the junction between InGaP (37.5% In) and ZnMgSe (87.5% Zn), strained to In0.125Ga0.875As (001) was studied in ML-HSE06+SOC (remark: this method failed a lab check), where its VBM of In0.375Ga0.625P relative to Zn0.875Mg0.125Se equals 0.58 eV.